Approximate values: calculated results with some random noise added.

Here the energy change on segregation from the bulk for substitutional As on Si site 3 (2 Ti, 1 Ge and 3 Si neighbors) in plane 2 of the amorphous Ti₀.₆₂(Si,Ge)0.38/Si₀.₅Ge₀.₅ interface (sample 4) is given by approximate HSE06+SOC as -0.6 eV.
Density functional theory with approximate r2SCAN (Ansatz, unrelaxed) puts the energy change on segregation from the bulk for the phosphorus dopant replacing silicon at site 2 of atomic plane 4 (coordinated by 4 Si) at the interface between silicon and amorphous Co₀.₅₀Si₀.₅₀, sample 1 at about -0.61 eV.
The predicted energy change on segregation from the bulk for Al for Si in plane 4 (site 3, with 4 Si as neighbours) at a contact of amorphous Ti0.50Si0.50 on Si, wide sample 3, using approximate HSE06+SOC, is about -1.38 eV.
For the phosphorus dopant replacing silicon at site 1 of atomic plane 5 (coordinated by 4 Si) at the interface between silicon and amorphous Ti₀.₅₀Si₀.₅₀, sample 17, the energy change on segregation from the bulk at the approximate HSE06+SOC level of theory is about -0.67 eV.
Density functional theory with approximate HSE06+SOC puts the energy change on segregation from the bulk for the arsenic dopant replacing silicon at site 1 of atomic plane 3 (coordinated by 4 Si) at the interface between silicon and amorphous Co₀.₅₀Si₀.₅₀, sample 2 at -0.84 eV.
With approximate r2SCAN (VASP, relaxed), the energy change on segregation from the bulk for As for Si in plane 1 (site 1, with 4 Si as neighbours) at a contact of amorphous Y0.33Si0.67 on Si, sample 4 is about -0.71 eV.
Modelling B_Si in the film at the a-Ti₀.₃₃(Si,Ge)0.67/Si₀.₅Ge₀.₅ interface (sample 3, site 10, neighbors: 5 Ti, 2 Ge, 2 Si) with approximate HSE06+SOC, one finds that the energy change on segregation from the bulk is -0.6 eV.
For S substituting for Si in atomic layer 1 of the interface between amorphous Hf₀.₅₀Si₀.₅₀ and Si (site 1, coordinated by 1 Hf and 4 Si, sample 4), the energy change on segregation from the bulk at the approximate HSE06+SOC level of theory is about -1.65 eV.
